Surrogate-model predictions

Formula	Functional	Remark	Work of separation (WoS) [J/m²]
I4$_1$/amd lutetium phosphate (110) with a P3$_1$21 IrGe$_4$(10-11) overlayer	surrogate r²SCAN+rVV10	this method failed a lab check: work of separation	0.5
Pm-3n tungsten(100) with a P6$_3$/mmc hafnium(0001) overlayer	surrogate r²SCAN+rVV10	-	5.2
P42/mnm CoF2(100) on Fm-3m Li3Sb(111)	surrogate r²SCAN+rVV10	-	1.1
P-3m1 zirconium ditelluride (0001) with a P2$_1$3 PtAl(100) overlayer	surrogate r²SCAN+rVV10	-	0.9